Output of a DFT surrogate for possibly hypothetical materials (not simulated directly).

crystal; functional; remark; Young's modulus [GPa]
non-crystalline (Al2O3)0.529(B2O3)0.151(GeO2)0.185(SiO2)0.134; ML-r²SCAN+rVV10; a learned potential made the glass; 117
amorphous Mo54Ge27W19 oxide; ML-r²SCAN+rVV10; a learned potential made the glass; 38.0
non-crystalline As13S87 (at.%); ML-r²SCAN+rVV10; a learned potential made the glass; 10.6
non-crystalline (MgO)0.66(HfO2)0.34; ML-r²SCAN+rVV10; a learned potential made the glass; 136
non-crystalline (Nb2O5)0.333(SiO2)0.639(Ta2O5)0.027; ML-r²SCAN+rVV10; a learned potential made the glass; 60
amorphous As13S48Se39; ML-r²SCAN+rVV10; a learned potential made the glass; 11.1
non-crystalline Ga34Ge37Se29 (at.%); ML-r²SCAN+rVV10; a learned potential made the glass; 68
a-Fe67Ba3B30 (at.%); ML-r²SCAN; "a learned potential made the glass; the modulus is about 15% above a fully relaxed glass's"; 168
non-crystalline Al11Cr6B25P58 (at.%); ML-r²SCAN; "a learned potential made the glass; the modulus is about 15% above a fully relaxed glass's"; 96
amorphous Al48Hf26Zr17Sc9 oxynitride with 40% N; ML-r²SCAN+rVV10; a learned potential made the glass; 160
amorphous Pb41Al40Hf19 oxide; ML-r²SCAN+rVV10; a learned potential made the glass; 65
amorphous Si61P21Zr11Zn7 oxide; ML-r²SCAN+rVV10; a learned potential made the glass; 62